ML-DFT-r2SCAN gives La2CuGe6 [P-3m1] a predicted energy gap of 0.00 eV.